Surrogate-model predictions

surrogate DFT-HSE06 gives a H interstitial defect paired with a Na interstitial defect in zinc-blende GaAs (F4̄3m) an E_b ((Hᵢ-Naᵢ)²⁺ from Hᵢ⁺ + Naᵢ⁺, energy cost of separating the pair) of -0.22 eV.
estimated DFT-HSE06 predicts that Al incorporated on the Si sublattice paired with Sc incorporated on the C sublattice in 3C-SiC (F4̄3m) (remark: shallow levels aren't counted) has a (2+/+) double donor level below the conduction band of 2.07 eV.
estimated DFT-HSE06 gives Ta on Sn's site next to W on Sn's site in rutile SnO2 (P42/mnm) (remark: shallow levels aren't counted) a (2+/+) double donor level above the valence band of 2.32 eV.
surrogate DFT-HSE06 gives Sc incorporated on the Be sublattice paired with a Fe interstitial defect in wurtzite BeO an E_b ((Sc_Be-Feᵢ)⁴⁺ from Sc_Be⁺ + Feᵢ³⁺, energy cost of separating the pair) of -1.95 eV.
ML-estimated DFT-HSE06 gives Ba incorporated on the Y sublattice paired with Si incorporated on the Y sublattice in cubic Y₂O₃ (Ia3̄) an E_b ((Ba_Y-Si_Y)²⁻ from Ba_Y⁻ + Si_Y⁻, energy cost of separating the pair) of 0.18 eV.
ML-estimated DFT-HSE06 predicts that Na incorporated on the Zn sublattice paired with Y incorporated on the Zn sublattice in zinc-blende ZnS (F4̄3m) has an E_b ((Na_Zn-Y_Zn)⁰ from Na_Zn⁻ + Y_Zn⁺, energy cost of separating the pair) of 0.45 eV.
ML-estimated DFT-HSE06 predicts that B incorporated on the Sn sublattice paired with F incorporated on the O sublattice in α-SnO (remark: shallow levels aren't counted) has a (2+/0) transition level below the conduction band of 0.39 eV.
ML-predicted DFT-r2SCAN gives vacancy-assisted diffusion of substitutional Ge on Ni sites in fluorite-type NiSi₂ (Fm3̄m) a migration barrier of 3.2 eV.
ML-estimated DFT-HSE06 gives In incorporated on the W sublattice paired with In incorporated on the W sublattice in 2H-WSe₂ an E_b ((In_W-In_W)²⁻ from In_W⁻ + In_W⁻, energy cost of separating the pair) of -0.21 eV.
ML-estimated DFT-HSE06 gives interstitial Cu next to interstitial Mn in C (Fd-3m) an E_b (neutral defects, energy cost of separating the pair) of 2.97 eV.
ML-DFT-HSE06 predicts that a Ge substitutional paired with a Pd substitutional in diamond cubic Si (remark: shallow levels aren't counted) has a (+/0) donor level above the valence band of 0.32 eV.
ML-estimated DFT-HSE06 gives Ta incorporated on the Zr sublattice paired with a Cr interstitial defect in monoclinic ZrO₂ (P2₁/c) (remark: shallow levels aren't counted) a (2+/+) double donor level above the valence band of 3.62 eV.
surrogate DFT-HSE06 predicts that Hf incorporated on the Al sublattice paired with P incorporated on the O sublattice in alpha-Al₂O₃ has an E_b (neutral defects, energy cost of separating the pair) of 4.06 eV.
ML-predicted DFT-r2SCAN gives Brᵢ migration in zinc-blende BN (F4̄3m) (triply positive) a migration barrier of 3.02 eV.
surrogate DFT-HSE06 predicts that Nb incorporated on the Si sublattice paired with an O interstitial defect in beta-Si₃N₄ (P6₃/m) (remark: shallow levels aren't counted) has a (2−/3−) triple acceptor level above the valence band of 5.18 eV.
ML-DFT-HSE06 gives Ni incorporated on the Hf sublattice paired with Si incorporated on the Hf sublattice in ferroelectric orthorhombic HfO₂ (remark: shallow levels aren't counted) a (2+/+) double donor level above the valence band of 0.55 eV.
ML-predicted DFT-HSE06 gives Ti incorporated on the Cd sublattice paired with a Cd vacancy in zinc-blende CdTe (remark: shallow levels aren't counted) a (2+/0) transition level above the valence band of 0.08 eV.
ML-predicted DFT-r2SCAN gives Ruᵢ migration in zinc-blende ZnSe (F4̄3m) (singly positive) a migration barrier of 0.55 eV.
ML-predicted DFT-HSE06 gives Cd incorporated on the Ga sublattice paired with La incorporated on the Ga sublattice in hexagonal GaN an E_b ((Cd_Ga-La_Ga)⁻ from Cd_Ga⁻ + La_Ga⁰, energy cost of separating the pair) of 0.03 eV.
surrogate DFT-r2SCAN predicts that Wᵢ migration in zinc-blende InP (F4̄3m) (net charge +4) has a migration barrier of 1.79 eV.
estimated DFT-r2SCAN predicts that vacancy-assisted diffusion of substitutional As on O sites in bixbyite In₂O₃ (Ia3̄) (singly negative) has a migration barrier of 2.83 eV.
surrogate DFT-HSE06 predicts that Ca incorporated on the Ti sublattice paired with Ta incorporated on the Ti sublattice in rutile TiO₂ (remark: shallow levels aren't counted) has a (+/−) transition level above the valence band of 0.5 eV.
ML-predicted DFT-HSE06 predicts that B on Ge's site next to Zn on Si's site in zinc-blende SiGe (F-43m) (an ordered alloy) has an E_b (neutral defects, energy cost of separating the pair) of 0.16 eV.
ML-DFT-HSE06 gives Sr incorporated on the Hf sublattice paired with a Zr vacancy in HfZrO₄ (Pc) (an ordered alloy) an E_b ((Sr_Hf-V_Zr)⁶⁻ from Sr_Hf²⁻ + V_Zr⁴⁻, energy cost of separating the pair) of -0.68 eV.